Machine-learning estimates, not calculations

crystal & space group & system & functional & remark & transition level above valence band (0/-1) [eV] \\
\hline
hafnium oxide & Pca2$_{1}$ & titanium–lithium complex ($\mathrm{Ti_{Hf}}$–$\mathrm{Li_{i}}$) & ML-estimated hybrid DFT (HSE06) & shallow levels aren't counted & 4.89 \\